{"formula": "orthorhombic lanthanum disilicate (La2Si2O7)", "sg": "Pnnm", "xc": "ML-r2SCAN+U and HSE06", "optical permittivity ε_opt": 3.09}
{"formula": "TaS2Cl2 in bilayer form", "xc": "ML-r2SCAN+rVV10", "remark": "this method failed a lab check", "reversible work of separation per unit interface area [J/m^2]": 0.228}
{"formula": "hexagonal Ho3N2Se", "sg": "P63/mmc", "case": "(10-11) surface", "xc": "ML-r²SCAN", "surface formation energy [J/m^2]": 1.34}
{"formula": "triclinic CaV2Si4O14", "sg": "P-1", "xc": "ML-r2SCAN+U", "m_e* [m_e]": 11.3}
{"formula": "SnO2(101) with a SnSe(010) [Cmcm] overlayer", "xc": "ML-r2SCAN+rVV10", "remark": "this method failed a lab check", "work of separation (WoS) [J/m^2]": 0.77}
{"formula": "melt-quenched amorphous Ga9As37Se10S44", "xc": "ML-HSE", "remark": "a learned potential made the glass", "estimated band gap excluding tail states [eV]": 2.27}
{"formula": "interface between Os(0001) and sinoite-type Si2N2O(110)", "xc": "ML-r2SCAN+rVV10 with HSE06 band edges", "φ_Bn [eV]": 4.31}
{"formula": "orthorhombic SnMg4F12", "sg": "P21212", "xc": "ML-r²SCAN", "E_form [eV per atom]": -3.48}
{"formula": "tetragonal Pt3ScY4", "sg": "I4/mcm", "case": "(110) surface", "xc": "ML-r²SCAN", "surface formation energy [J/m^2]": 1.20}
{"formula": "melt-quenched amorphous (HfO2)0.798(Al2O3)0.124(SiO2)0.079", "xc": "ML-r2SCAN+rVV10", "remark": "a learned potential made the glass", "mass per unit volume [g/cm³]": 7.92}
{"formula": "triclinic VTlLi2F6", "sg": "P1", "xc": "ML-HSE", "estimated E_g [eV]": 3.62}
{"formula": "orthorhombic CuBr2O6", "sg": "Pmn21", "case": "neutral O vacancy, under oxygen-rich conditions", "xc": "ML-r²SCAN", "defect formation enthalpy ΔH_f [eV]": 0.64}